Please note that all values here are machine-learned estimates of the indicated method's results, not actual calculations or measurements. Some random noise has been added.

With exchange and correlation described by ML-DFT (r2SCAN), the interfacial segregation energy (energy at the preferred interface site, taking the semiconductor interior as zero) for an interface between ScSi and SiGe(110) containing antimony at a site normally held by Si (remark: an idealized interface) is -1.71 eV.
Applied to the Cl_P-Au_i associate in zinc-blende indium monophosphide (F-43m, No. 216), ML-hybrid DFT (HSE06) gives the binding energy of the complex (energy cost of separating the pair) for neutral defects as about 1.3 eV.
Our ML-hybrid DFT (HSE06) estimate of the binding energy (positive if they attract) (between neutral defects) for the Nb_Si–Be_Si pair in Si is about 1.8 eV.
The impurity-modified work of separation for ScPO4(100) covered first with chlorine at 11.4 atoms per nm² and then with Rh(001) (remark: not checked against measurements), according to ML-DFT (r2SCAN), is 0.1 J m⁻².
Applied to a layer of Cu(001) on a substrate of V2C(111) with sulfur at a dose of 4.5e14 cm^-2 sandwiched between them (remark: this method has passed no lab check, and failed one on pairs that react), ML-r2SCAN+rVV10 gives the work of adhesion (energy per area to part the interface into relaxed surfaces, leaving the impurity where the energy is lower) as 1.58 J m⁻².
Evaluating the interface segregation energy (lowest-energy interface site minus semiconductor bulk site) for the B_i defect at the interface of Si(001) with an overlayer of Ti2N (remark: an idealized interface) with ML-DFT (r2SCAN) gives -3.5 eV.
